Predictions of a model fitted to DFT for real and hypothetical materials (not first-principles results).

At the ML model of the study of adsorption in HSE06+D4 (starting from r2SCAN's structures) level, the (110) surface of W8OsSi18 (I4/mmm) shows a chlorine adsorption energy E_ads at the HSE06-D4 level of -1.55 eV.
At the ML-RPBE level, the (001) surface of Sc6BTe5 (C2/m) shows an Ead of H using RPBE of -0.54 eV.
At the ML model of the study of adsorption in HSE06+D4 (starting from r2SCAN's structures) level, the (201) surface of W4O5 (P42/nmc) shows a hydrogen adsorption energy E_ads at the HSE06-D4 level of -1.04 eV.
At the ML-r²SCAN level, the (115) facet of LaPd4As3 (lanthanum palladium arsenide) (P4/mmm) shows a r2SCAN-calculated hydrogen adsorption energy ΔE_H of 0.02 eV.
According to an ML model of the study of adsorption in HSE06 (starting from r2SCAN's structures), the (0001) facet of BeAlB (beryllium aluminum boride) (P-6m2) has a H adsorption energy (HSE06) of -0.53 eV.
At the ML-r²SCAN level, the (102) facet of intermetallic Sr6RhAu3 (P21/c) shows a CO adsorption energy (r2SCAN) of -1.82 eV.
At the ML model of the study of adsorption in HSE06 (starting from r2SCAN+rVV10's structures) level, the (31-2) facet of intermetallic MnPd6Au (C2/m) shows a ΔE_ads(CO) at the HSE06 level of -1.90 eV.
At the ML-r²SCAN level, the (10-11) surface of TmIr3Mg2 (P6/mmm) shows a r2SCAN-calculated hydrogen adsorption energy ΔE_H of -0.90 eV.
At the ML model of the study of adsorption in HSE06 (starting from r2SCAN's structures) level, the (10-13) facet of CNb2Se2 (P-3m1) shows a ΔE_ads(OH) at the HSE06 level of 0.14 eV.
At the ML model of the study of adsorption in HSE06 (starting from r2SCAN's structures) level, the (10-12) surface of Zr4ZnGaN2 (P-6m2) shows a H adsorption energy (HSE06) of -1.25 eV.
At the ML model of the study of adsorption in HSE06 (starting from r2SCAN+rVV10's structures) level, the (101) facet of In2SiTe (I-42d) shows a H adsorption energy (HSE06) of -0.24 eV.
At the ML model of the study of adsorption in HSE06+D4 (starting from r2SCAN+rVV10's structures) level, the (0001) facet of NOTi6 (P-31c) shows a CO adsorption energy (HSE06+D4) of -3.43 eV.